Estimates, from a fitted model

For each compound: ML-estimated direct gap [eV]; ML-estimated θ_D [K]; ML-estimated bulk modulus [GPa]
FeSiP3, 1.00 704 150
Ir$_{0.1}$Co$_{0.9}$Si$_{3}$P$_{3}$, 1.56 609 120
Rb6Ge10O23, 5.23 407 90
Ag$_{9}$Bi$_{4}$Sb$_{3}$Pd$_{2}$O$_{17}$, 1.83 203 58
HfGd$_{2}$Se$_{5}$, 1.13 235 75
ReGe2O4, 2.61 317 59
Li3NbTe2Se2, 2.25 153 13
Mo$_{2}$CaSe$_{7}$ (P$\bar{1}$, #2), 1.28 182 29
GePdN2, 1.88 455 150
SrMgZn3SeS4, 3.46 303 59
Ba2Nd4Sb2Fe4O17, 2.10 415 140
ZrNaRbSe$_{3}$, 1.93 186 25
K2Hg(SnSe3)2 (P4/ncc), 1.87 146 18
AgLa$_{3}$GeS$_{7}$, 2.81 282 64
BaTiN2, 1.85 381 100
AlSe, 3.05 243 30